Within ML-r²SCAN, weberite-type Na$_{2}$ZnAlF$_{7}$ is found to have a strongest IR peak position of 581 1/cm.